Machine-learning estimates, not calculations

[ML-hybrid DFT (HSE06)] zinc-blende SiGe (F-43m), Cd on Si's site next to W on Si's site, an ordered alloy: complex binding energy for Cd_Si⁻¹ + W_Si⁺² -> (Cd_Si–W_Si)⁺¹ (positive = bound) = 0.73 eV
[ML-hybrid DFT (HSE06)] beta-silicon nitride, Si–Be defect pair (Si_N–Be_i): complex binding energy for neutral defects (positive = bound) = 2.19 eV